Approximate values: calculated results with some random noise added.

Note on interstitial F at the Si$_{0.75}$Ge$_{0.25}$/Si(110) interface (2D concentration of 1.19×10¹⁴ atoms per cm²) (remark: the alloy is an ordered stand-in): interface segregation energy with respect to a bulk-like site in Si$_{0.75}$Ge$_{0.25}$ with approximate HSE06 hybrid DFT is about 0.01 eV.
The approximate r2SCAN meta-GGA functional places the E(impurity at interface) − E(impurity in bulk Si) for substitutional In on the Si site at the GaP/Si(001) interface (2D concentration of 1.69×10¹⁴ atoms per cm²) at -0.8 eV.
The value we adopt for the approximate HSE06 hybrid DFT interface segregation energy with respect to a bulk-like site in GaN of B substituting for Ga or In at the In$_{0.25}$Ga$_{0.75}$N/GaN(0001) interface (2D concentration of 2.85×10¹⁴ atoms per cm²) is -0.6 eV.
Based on approximate HSE06 hybrid DFT, the E(impurity at interface) − E(impurity in bulk Si) for Zn in place of Ge or Si at the interface of Si0.5Ge0.5 on Si(111) (1.95×10¹⁴ per cm²) (remark: the alloy is an ordered stand-in) is estimated at about -0.50 eV.
Within approximate HSE06 hybrid DFT, the E(impurity at interface) − E(impurity in bulk Si) for the Br interstitial at the interface between the Si layer and the underlying Si$_{0.75}$Ge$_{0.25}$(001) (2D concentration of 1.66×10¹⁴ atoms per cm²) (remark: the alloy is an ordered stand-in) comes to -0.03 eV.
Next is interstitial Na at the Si$_{0.75}$Ge$_{0.25}$/Si(110) interface (2D concentration of 1.19×10¹⁴ atoms per cm²) (remark: the alloy is an ordered stand-in), where approximate HSE06 hybrid DFT puts the interface segregation energy with respect to a bulk-like site in Si$_{0.75}$Ge$_{0.25}$ at 0.01 eV.
Applied to Sn substituting for Al or In at the In$_{0.5}$Al$_{0.5}$As/InP(001) interface (2D concentration of 1.43×10¹⁴ atoms per cm²), approximate r2SCAN meta-GGA gives the interface segregation energy with respect to a bulk-like site in InP as about -0.1 eV.
In the approximate r2SCAN meta-GGA description of substitutional Pb on the Ge site at the GaAs/Ge(001) interface (2D concentration of 0.78×10¹⁴ atoms per cm²), the E(impurity at interface) − E(impurity in bulk Ge) is about -0.2 eV.
For reference, the approximate r2SCAN meta-GGA interface segregation energy with respect to a bulk-like site in Si$_{0.75}$Ge$_{0.25}$ for an interfacial B_Ge or B_Si defect in the Si$_{0.75}$Ge$_{0.25}$/Si(001) heterostructure (2D concentration of 1.69×10¹⁴ atoms per cm²) (remark: the alloy is an ordered stand-in) is -0.02 eV.
Estimated interface segregation energy with respect to a bulk-like site in In$_{0.5}$Ga$_{0.5}$As for the copper interstitial at the interface between In$_{0.5}$Al$_{0.5}$As and the In$_{0.5}$Ga$_{0.5}$As(001) substrate (2D concentration of 0.72×10¹⁴ atoms per cm²) (approximate r2SCAN meta-GGA): 0.01 eV.
This section concerns interstitial Li at the GaAs/Ge(110) interface (2D concentration of 1.46×10¹⁴ atoms per cm²), whose interface segregation energy with respect to a bulk-like site in GaAs in approximate HSE06 hybrid DFT is -0.1 eV.
Our approximate HSE06 hybrid DFT estimate of the interface segregation energy with respect to a bulk-like site in In$_{0.5}$Al$_{0.5}$As for In$_{0.5}$Al$_{0.5}$As on (001) In$_{0.5}$Ga$_{0.5}$As with O substitution for As at the interface (2D concentration of 1.44×10¹⁴ atoms per cm²) is -0.10 eV.
Method: approximate r2SCAN meta-GGA; property: interface segregation energy with respect to a bulk-like site in InP; structure: Zn substituting for Ga or In at the In$_{0.5}$Ga$_{0.5}$As/InP(001) interface (2D concentration of 0.72×10¹⁴ atoms per cm²); value: about -0.1 eV.
For the E(impurity at interface) − E(impurity in bulk Si) of As in place of Ge or Si at the interface of Si0.5Ge0.5 on Si(001) (1.69×10¹⁴ per cm²) (remark: the alloy is an ordered stand-in), approximate r2SCAN meta-GGA yields about 0.05 eV.
Question: For an interfacial Pb_Ge or Pb_Si defect in the Ge/Si(110) heterostructure (2D concentration of 0.8×10¹⁴ atoms per cm²), what is the E(impurity at interface) − E(impurity in bulk Si) in approximate r2SCAN meta-GGA? Answer: -0.05 eV.
According to approximate HSE06 hybrid DFT, the interface segregation energy with respect to a bulk-like site in In$_{0.5}$Ga$_{0.5}$As for Mn_Al, Mn_Ga or Mn_In at the In$_{0.5}$Al$_{0.5}$As/In$_{0.5}$Ga$_{0.5}$As(001) interface (2D concentration of 1.44×10¹⁴ atoms per cm²) equals -0.02 eV.
Approximate r2SCAN meta-GGA interface segregation energy with respect to a bulk-like site in In$_{0.5}$Al$_{0.5}$As for Se in place of As at the interface of In0.5Al0.5As on In0.5Ga0.5As(001) (0.72×10¹⁴ per cm²): -0.15 eV.
Approximate HSE06 hybrid DFT | Be in place of Al or In at the interface of In0.5Al0.5As on InP(001) (1.43×10¹⁴ per cm²) | interface segregation energy with respect to a bulk-like site in In$_{0.5}$Al$_{0.5}$As | about -0.08 eV
